Approximate values from a learned model for known or invented materials:

When VTa3 (space group Fm-3m, cubic) is calculated with ML-r2SCAN meta-GGA, the C11 is 264 GPa.
We ran ML-r2SCAN meta-GGA on Sc8Ga4P3N9 (space group P63/mmc) and found that its C11 is 319 GPa.
We ran ML-r2SCAN meta-GGA on HfBe2Pt2 (space group Imma, orthorhombic) and found that its C11 is 304 GPa.
When Ga10V2TiGe6 (space group P4/mbm, tetragonal) is calculated with ML-r2SCAN meta-GGA, the C11 is 176 GPa.
When Cs2PtSe2 (space group Immm) is calculated with ML-r2SCAN+rVV10, the C11 is 91 GPa.
We ran ML-r2SCAN+U+rVV10 on VCo3O8 (space group C2/m, monoclinic) and found that its C11 is 231 GPa.
When Co2SrAs2 (space group I4/mmm, tetragonal) is calculated with ML-r2SCAN meta-GGA, the C11 is 161 GPa.
When InNiEu (space group Pnma, orthorhombic) is calculated with ML-r2SCAN meta-GGA, the C11 is 90 GPa.
When Ti4InRh5 (space group P4/mmm, tetragonal) is calculated with ML-r2SCAN meta-GGA, the C11 is 263 GPa.
When Sn2Ga3Ba3SbO14 (space group P321, trigonal) is calculated with ML-r2SCAN meta-GGA, the C11 is 161 GPa.
When SnSr2 (space group I4/mmm, tetragonal) is calculated with ML-r2SCAN+rVV10, the C11 is 53 GPa.
We ran ML-r2SCAN+rVV10 on U3Cs4S10 (space group I4/mmm, tetragonal) and found that its C11 is 87 GPa.
We ran ML-r2SCAN meta-GGA on Mo6HoS8 (space group R-3, rhombohedral) and found that its C11 is 134 GPa.
When Fr3SiNO3F6 (space group P63/mmc, hexagonal) is calculated with ML-r2SCAN meta-GGA, the C11 is 47 GPa.
When Zr2SrRuAl4 (space group Amm2) is calculated with ML-r2SCAN meta-GGA, the C11 is 140 GPa.
We ran ML-r2SCAN meta-GGA on Cu5Au6Sb (space group P2/m) and found that its C11 is 177 GPa.